Pt4Tl3Zn (I4/mmm); ML-r2SCAN meta-GGA; elastic constant (C13): 98 GPa